ML-r2SCAN gives cubic In3Cu3Ni3Bi3F4 in Pm-3m a shear modulus of 23 GPa.
ML-r2SCAN gives orthorhombic Sr2Nd4FeSiO10 in Imm2 an electronic permittivity of 4.5.
ML-HSE06 gives the (100) surface of ZnGa2Te4 in I-4 (from the bulk band edges) an ionization potential of 5.9 eV.
ML-r2SCAN gives (Ce,Y)Ox-inserted amorphous SiO2/HfO2 (inserted cations: 75% Ce, 25% Y) (remark: a learned potential made the glass; this method failed a lab check; the HfO2 is largely crystalline) a threshold shift of -0.46 V.
ML-r2SCAN+rVV10 predicts that rhombohedral AgCSO3F3 in R-3 has a shear modulus of 6 GPa.
ML-r2SCAN+rVV10 gives the (100) surface of ScSeF in C2/m an ionization potential of 6.1 eV.
ML-r2SCAN gives monoclinic ErAu (011) in P21/m a surface energy of 1.2 J/m².
ML-r2SCAN+rVV10 with HSE06 band edges gives InSb(110) on Sm2O2S(01-11) (remark: 4f levels left out) a valence offset (film less substrate) of 2.0 eV.
ML-PBEsol+U predicts that Cs2KRb2IO6 in C2/m (remark: without LO-TO splitting) has a highest zone-center phonon frequency of 638 cm⁻¹.
ML-r2SCAN with HSE06's shift gives amorphous 61.3In2O3–24.2ZnO–14.5WO3 (mol%) (remark: a learned potential made the glass; this method failed a lab check) a predicted Tauc gap of 2.6 eV.
ML-r2SCAN+rVV10 predicts that orthorhombic AsPS3 in Ima2 has a hole mass of 1.6 m_e.
ML-r2SCAN gives (Ge,Li)Ox-inserted amorphous SiO2/HfO2 (inserted cations: 75% Ge, 25% Li) (remark: a learned potential made the glass; this method failed a lab check; the HfO2 is largely crystalline) a threshold shift of -0.39 V.
ML-DD-RSH-CAM gives a Ca substitutional on S in orthorhombic RaPtS2 in Cmcm (remark: further charges may be stable) a transition level above valence band (+1/0) of 1.3 eV.
ML-r2SCAN predicts that the (113) surface of ScPd5Sb in P4/mmm has a work function of 4.6 eV.
ML-r2SCAN+rVV10 predicts that monoclinic PdN2S2 in C2/m has a mean electron effective mass of 0.8 electron masses.
ML-r2SCAN predicts that cubic Cu3Al (110) in Pm-3m has a work function of 4.5 eV.